# Output of a DFT surrogate for known or invented materials

| crystal | space group | functional | bulk modulus B [GPa] |
|---|---|---|---|
| MgNiGe2O6 | R3m | ML-r2SCAN meta-GGA | 187 |
| CaLu2O4 | Fddd | ML-r2SCAN meta-GGA | 121 |
| LiScMo2O8 | P-1 | ML-r2SCAN meta-GGA | 65 |
| CuCd2InS4 | Pmn21 | ML-r2SCAN meta-GGA | 66 |